Formula  Space group  Functional  Onset of direct absorption at 10 per μm [eV]
Zn4Fe2O7  P21/m  ML-r2SCAN+U shifted to the HSE06 gap  3.84
P4H4LiI3O3  Pnma, No. 62  ML-r2SCAN+rVV10 shifted to the HSE06 gap  3.47
InTiO3  R32, No. 155  ML-r2SCAN+U shifted to the HSE06 gap  2.54
Ba3Mg2MnGe3S12  Cm, No. 8  ML-r2SCAN shifted to the HSE06 gap  4.20
Li2PbZnF6  Fm-3m  ML-r2SCAN shifted to the HSE06 gap  6.58
AgCuCl3  P21/m, No. 11  ML-r2SCAN shifted to the HSE06 gap  2.08
CeMgF6  Fm-3m, No. 225  ML-r2SCAN+U shifted to the HSE06 gap  5.58
Ag3AuO2  R-3m, No. 166  ML-r2SCAN shifted to the HSE06 gap  2.62
Sb3InS6  Cmc21  ML-r2SCAN+rVV10 shifted to the HSE06 gap  2.52
Ga2O2NCl5  P-1, No. 2  ML-r2SCAN+rVV10 shifted to the HSE06 gap  4.40
FrK4RbAg6P4  P42/nmc, No. 137  ML-r2SCAN shifted to the HSE06 gap + spin-orbit coupling  2.19
La2GeS5  P21/c, No. 14  ML-r2SCAN shifted to the HSE06 gap  3.64